Estimated by a model fitted to DFT

hexagonal SrPd5(0001) on rutile RuO2(101) by ML-r²SCAN+rVV10 -> work of separation W_sep 2.2 J/m²
tetragonal CuAu(101) on AlB2-type YSi2(10-11) by ML-r²SCAN+rVV10 -> work of separation W_sep 2.09 J/m²
tetragonal Cu2HgGeS4(110) on cubic SrN2O6(110) by ML-r²SCAN+rVV10 -> work of separation W_sep 0.33 J/m²
C15 HfMo2(111) on rhombohedral La4Ti3O12(01-12) by ML-r²SCAN+rVV10 (remark: this method failed a lab check: work of separation) -> work of separation W_sep 2.61 J/m²
hexagonal Ru7B3(0001) on cubic Ir(111) by ML-r²SCAN+rVV10 -> work of separation W_sep 5.18 J/m²
Pm-3m VTc(111) on P63/mmc Ho(10-10) by ML-r²SCAN+rVV10 -> work of separation W_sep 3.87 J/m²
β′-NbRu(101) on monoclinic TaTe2(20-1) by ML-r²SCAN+rVV10 -> work of separation W_sep 1.74 J/m²
cubic SrSe(100) on tetragonal Sr2TiO4(001) by ML-r²SCAN+rVV10 -> work of separation W_sep 0.48 J/m²
cubic LuMg(100) on hexagonal Zr(0001) by ML-r²SCAN+rVV10 -> work of separation W_sep 2.77 J/m²
tetragonal XeF2(101) on tetragonal MgF2(101) by ML-r²SCAN+rVV10 -> work of separation W_sep 0.53 J/m²
Y(0001)/InTaO4(−111) (wolframite type) interface by ML-r²SCAN+rVV10 (remark: this method failed a lab check: a work of adhesion's change between two substrates) -> work of separation W_sep 3.63 J/m²
In(101)/Ca-terminated CaSnO3(010) (orthorhombic perovskite type) interface by ML-r²SCAN+rVV10 (remark: this method failed a lab check: a work of adhesion's change between two substrates) -> work of separation W_sep 0.75 J/m²